Learned estimates of DFT results (not calculations).

melt-quenched amorphous Si-Se-Te (37 at.% Se and 13 at.% Te, balance Si) | ML-r²SCAN+rVV10 (remark: a learned potential made the glass) | formation energy per atom (E_form) -0.16 eV atom⁻¹